Properties predicted by machine learning (not first-principles results):

Within ML-r2SCAN+rVV10 with HSE06 band edges, Al3Sc(111) on CdF2(111) (fluorite structure) is found to have an electron Schottky barrier of 0.08 eV.

A (110)-oriented surface of Co<sub>2</sub>TaPd (Fm-3m, No. 225) was studied in ML-DFT (r2SCAN), where its r2SCAN-calculated fluorine adsorption energy ΔE_F equals -1.76 eV.

Sr<sub>2</sub>CaSnTe<sub>4</sub> (P2/m, No. 10) was studied in ML-r2SCAN+rVV10, where its electron effective mass m* equals 0.36 m_0.

Within ML-DD-RSH-CAM, a V<sub>N</sub> center in AsNF<sub>2</sub> (Cmc2<sub>1</sub>, No. 36) (remark: further charges may be stable) is found to have a trap level E<sub>t</sub> − E<sub>v</sub> (+/0) of 4.32 eV.